Estimates, from a fitted model

For each compound: ML-estimated bulk modulus [GPa]; ML-estimated formation enthalpy per atom [eV per atom]; ML-estimated Debye temperature [kelvin]; ML-estimated highest phonon frequency [cm-1]; ML-estimated polycrystalline shear modulus [gigapascals]
LiBr4Sb12 = 27.4 -0.32 170 243 12.8
Cu2SiO4 = 96 -1.79 479 955 54
TmZn0.97Tl0.03 = 71 -0.44 257 151 38.3
Nb2Mo = 207 -0.09 337 262 60
O2Ti3 = 201 -2.28 608 525 102
HgMgCa = 39.3 -0.40 215 227 19.9
Mg3Si (Pnma) = 49.9 -0.14 446 316 29.9
ZnBr2O6 = 20.8 -0.36 244 880 14.9